Surrogate-model predictions

formula & case & functional & remark & result \\
\hline
rhombohedral LaAlO3 & Hf replacing an Al atom beside Ca on the La site & estimated HSE06 & shallow levels aren't counted & ε(+1/0) above the valence band maximum 0.12 eV \\
germanium & In on Ge's site next to interstitial Ni & ML-predicted HSE06 & - & binding energy evaluated at the conduction band's bottom 0.08 eV \\